At the ML-DFT-r2SCAN level, lithium barium oxide (Li2Ba2O3) (space group P1, no. 1) shows a conduction-band effective mass of 1.09 m0.
According to ML-r2SCAN+rVV10, Bi2ZrO5 (space group P-1) has a conduction-band effective mass of 0.72 m0.
According to ML-r2SCAN+rVV10, Cs3GaBi2 intermetallic (space group Ibam, no. 72) has a conduction-band effective mass of 0.156 m0.
At the ML-r2SCAN+rVV10 level, Al7O23P5 (space group C2, no. 5) shows a conduction-band effective mass of 0.55 m0.
According to ML-r2SCAN+rVV10, ordered Cs1.5Rb0.5AuH3 (space group P-3m1, no. 164) has a conduction-band effective mass of 0.62 m0.
According to ML-DFT-r2SCAN, K2ThAs2O8 (space group P2_1/c, no. 14) has a conduction-band effective mass of 0.58 m0.
According to ML-r2SCAN+U, CsScP2O7 (space group P21/c) has a conduction-band effective mass of 8.6 m0.
According to ML-DFT-r2SCAN, RbHPO3F (space group P2_1/c, no. 14) has a conduction-band effective mass of 0.53 m0.
According to ML-DFT-r2SCAN, LiC4AsN4F2 (space group Pbcm, no. 57) has a conduction-band effective mass of 3.8 m0.
According to ML-r2SCAN+rVV10, Ti7Tl2ZnGe7Te23 (space group P-1) has a conduction-band effective mass of 1.48 m0.
According to ML-DFT-r2SCAN, MgAuSe2O6 (space group C2/m, no. 12) has a conduction-band effective mass of 5.3 m0.
According to ML-r2SCAN, without spin-orbit coupling, over all directions, strontium mercury sulfide (SrHgS2) (space group R-3m, no. 166) has a conduction-band effective mass of 0.50 m0.
According to ML-DFT-r2SCAN, calcium niobium oxide (Ca2Nb2O7) (space group C2/m, no. 12) has a conduction-band effective mass of 3.7 m0.
According to ML-HSE06 with spin-orbit coupling where it matters, over all directions, Y3Sc6Mn6GaS21 (space group P2/m) (carriers: electrons) has a conduction-band effective mass of 0.78 m0.
According to ML-DFT-r2SCAN, InAgGe2O6 (space group C2/c, no. 15) has a conduction-band effective mass of 0.31 m0.
At the ML-r2SCAN+rVV10 level, C24H20BrWO3 (space group P1, no. 1) shows a conduction-band effective mass of 10.2 m0.